Values estimated by a neural network

RhLaSb (P4₂/mmc) by ML-DFT-r2SCAN -> bulk elastic modulus 94 GPa
Ca2GaP (Cmcm) by ML-DFT-r2SCAN -> bulk elastic modulus 44.2 GPa
Ga₂AuMg₈ (C2/m) by ML-DFT-r2SCAN -> bulk elastic modulus 50.3 GPa
Sr2MnAg3GePt2 (P-1) by ML-DFT-r2SCAN -> bulk elastic modulus 74 GPa